# Estimates from a network trained on simulations (not simulated directly)

Formula	Symmetry	System	Theory	Remark	(0/1−) level relative to the valence band maximum [eV]
Si2(CN2)N2	Aea2	Ti on Si's site	ML-hybrid DFT (HSE06)	further charges may be stable	3.8
Cs2UO2(P2O7)	Pmmn	N-on-O substitution	ML-r2SCAN with HSE06 band edges	further charges may be stable	2.2